Machine-learning estimates, not calculations

Compound & Functional & Remark & Work of separation [J/m²] \\
\hline
Ca (001)/NiGe (011) (MnP type) & ML-predicted r2SCAN+rVV10 & this method has passed no lab check, and failed one on pairs that react & 2.26 \\
D0a TaNi₃ (001)/hexagonal WC (112̄0) interface & ML-predicted r2SCAN+rVV10 & - & 4.71 \\
Fm-3m Al(111) on Pnma Sr3SiO(100) & ML-predicted r2SCAN+rVV10 & this method failed a lab check: work of separation & 1.21 \\
Fm-3m Rb2Te(111) on P2/c InTaO4(110) & ML-predicted r2SCAN+rVV10 & - & 0.83 \\
orthorhombic Ru₂Si (100)/D0a TaNi₃ (001) interface & ML-predicted r2SCAN+rVV10 & - & 4.91 \\
P-3m1 Co2AlSi2(11-20) on Pm-3m HfRu(110) & ML-predicted r2SCAN+rVV10 & - & 4.37 \\
Im-3m Ra(110) on Pnnm Zr2Se(100) & ML-predicted r2SCAN+rVV10 & - & 1.03 \\
cubic KHgF₃ (100)/tetragonal InGaAs₂ (100) [zincblende (110)] interface & ML-predicted r2SCAN+rVV10 & - & 1.78 \\
cubic Si (110)/orthorhombic Sn₂S₃ (101) interface & ML-predicted r2SCAN+rVV10 & - & 0.8 \\
I4/mmm TiAl3(001) on R-3m PdCoO2(0001) & ML-predicted r2SCAN+rVV10 & - & 5.62 \\
rhombohedral HgIn (011̄2)/D03 Fe₃Al (111) interface & ML-predicted r2SCAN+rVV10 & - & 2.34 \\
tetragonal FePt (100)/palmierite-type Ba₃P₂O₈ (0001) interface & ML-predicted r2SCAN+rVV10 & this method failed a lab check: work of separation & 0.27 \\
rock-salt LiH (100)/α-Ge₃N₄ (101̄0) interface & ML-predicted r2SCAN+rVV10 & - & 1.59 \\
Mn5Si3-type Y₅Si₃ (0001)/trigonal MgO₂H₂ (0001) interface & ML-predicted r2SCAN+rVV10 & this method failed a lab check: work of separation & 1.24 \\
Fddd RuAl2(111) on P21/c HfO2(11-1) & ML-predicted r2SCAN+rVV10 & - & 1.75 \\
hexagonal Nb₂AlC (0001)/monoclinic ZnV₂O₆ (001) interface & ML-predicted r2SCAN+rVV10 & this method failed a lab check: work of separation & 3.07 \\
hexagonal NbN (101̄1)/WC-type ZrTe (101̄1) interface & ML-predicted r2SCAN+rVV10 & - & 3.02 \\
hexagonal PtSn (101̄0)/orthorhombic SrNbO₃ (100) interface & ML-predicted r2SCAN+rVV10 & - & 1.64 \\
hexagonal BaAgSb (101̄2)/cubic InSb (110) interface & ML-predicted r2SCAN+rVV10 & - & 0.93 \\
Pm-3m YPt3(100) on R-3m CuGaO2(01-12) & ML-predicted r2SCAN+rVV10 & this method failed a lab check: work of separation & 1.61 \\
hexagonal YB₂ (112̄0)/fcc Co (100) interface & ML-predicted r2SCAN+rVV10 & - & 3.11 \\
cubic Ar (111)/orthorhombic Ag₂SO₄ (001) interface & ML-predicted r2SCAN+rVV10 & - & 0.16 \\
cubic C (111)/orthorhombic Rb₂P₃ (111) interface & ML-predicted r2SCAN+rVV10 & - & 1.34 \\
orthorhombic TiSi (210)/rock-salt InTe (100) interface & ML-predicted r2SCAN+rVV10 & - & 1 \\